{"compound": "junction between CaZr0.5Hf0.5O3 and LaScO3 grown on LaInO3(001)", "method": "an ML model of a dielectric-dependent hybrid+SOC", "remark": "this method failed a lab check", "band offset CBM(LaScO3) − CBM(CaZr0.5Hf0.5O3) [eV]": 0.32}
{"compound": "crystalline AuRh on amorphous HfO2", "method": "ML-DFT-r2SCAN", "remark": "a learned potential made the glass; this method failed a lab check", "effective gate work function φm,eff [eV]": 5.14}
{"compound": "BNaO8Si3", "space_group": "#2", "method": "ML-DFT-HSE06", "ion-clamped dielectric constant": 2.39}
{"compound": "C4H6ClLiO6", "space_group": "P-1", "method": "ML-r²SCAN+rVV10", "ΔEf [eV per atom]": -0.74}
{"compound": "GaHg3I3S", "space_group": "#2", "method": "ML-DFT-r2SCAN", "incompressibility [GPa]": 11.6}
{"compound": "Si32.2Sr4.8O50.4N12.6 glass", "method": "ML-DFT-HSE06", "remark": "a learned potential made the glass", "estimated bandgap with tail states [eV]": 4.57}
{"compound": "MgY2S4 in bilayer form", "method": "ML-r²SCAN+rVV10", "remark": "this method failed a lab check", "work of separation [J m-2]": 0.314}
{"compound": "CuSbS3", "space_group": "R-3", "system": "O on Sb's site, in the growth that favours it most", "method": "ML-r²SCAN+rVV10 with HSE06 band edges", "remark": "further charges may be stable", "defect formation energy E^f for a mid-gap Fermi level [eV]": 2.65}